Machine-learning estimates, not calculations

ZrN (space group Fm-3m), Ga migration by the vacancy mechanism, rock-salt, on N's site, paired with a vacancy of N; estimated r2SCAN; migration barrier 3.89 eV
SiC, F_Si–V_Si pair carrying total charge -2, 4H; surrogate HSE06; migration barrier 5.55 eV